{"formula": "Be16 Fe7 Mn1", "sg": "P-1, #2", "xc": "ML-r²SCAN", "αV/3 at 300 K [ppm/K]": 10.2}